Neural-network predictions for real and hypothetical materials (not first-principles results):

Sr$_3$Ti electrode on ZrO$_2$, with 2 O/nm² at the interface
functional: ML-DFT (r2SCAN)
remark: a learned potential made the glass; this method failed a lab check
WF_eff: 3.51 eV

CuNb$_3$O$_8$ (P2$_1$/m, #11)
functional: ML-r2SCAN+U
predicted energy gap: 1.05 eV

Te$_{49}$La$_{30}$Al$_{21}$ glass
functional: ML-r2SCAN+rVV10
remark: a learned potential made the glass
elastic modulus (E): 40.5 GPa

SrCaSmBiO6 (Pc)
functional: ML-DFT (r2SCAN)
ε(0): 17.8

Li$_3$Ni$_3$Sn$_2$N (P2$_1$/m, #11)
functional: ML-DFT (r2SCAN)
elastic shear modulus: 38.8 GPa

Al$_2$O$_3$-HfO$_2$-La$_2$O$_3$ glass (molar ratio 36.8:52.9:10.3)
functional: ML-DFT (r2SCAN)
remark: a learned potential made the glass
DC dielectric constant: 14.9

Tl$_3$Ni$_2$F$_7$ (Cmmm, #65)
functional: ML-r2SCAN+U
CBM effective mass: 0.71 m_0

(1 0 0)-oriented RbAsCl$_4$ surface (P2$_1$/c, #14)
functional: ML-r2SCAN+rVV10
IP: 6.81 eV